A fitted model's guesses for real and hypothetical materials:

## (100)-oriented Cu2SnSeP2 surface in Cmc2_1
an ML model of the study of adsorption in HSE06+D4 (starting from r2SCAN's structures) results
ΔE_Cl* (HSE06+D4): -0.28 eV

## GaPt7 in Fm-3m, (111) surface
an ML model of the study of adsorption in HSE06 (starting from r2SCAN's structures) results
ΔE_ads(CO) at the HSE06 level: -1.84 eV

## (111)-oriented NiRh3 surface in Pm-3m
ML-RPBE results
E_ads of CO (RPBE): -1.71 eV

## PrNiAg2 in Cmmm, (111) surface
ML-BEEF-vdW, on RPBE's structures results
H adsorption energy (BEEF-vdW): -0.51 eV

## Y2Cu2Ag in Cmmm, (111) surface
ML-RPBE results
ΔE_H (RPBE): -0.57 eV

## (110)-oriented Co2ZrSi surface in Fm-3m
ML-RPBE results
ΔE_C (RPBE): 1.11 eV

## (10-10)-oriented Mo3Ge surface in P6_3/mmc
ML-DFT (r2SCAN) results
O adsorption energy (r2SCAN): -1.09 eV

## KNb3O8 in Pmmn, (001) surface
an ML model of the study of adsorption in HSE06+D4 (starting from r2SCAN's structures) results
E_ads of CO (HSE06+D4): -0.20 eV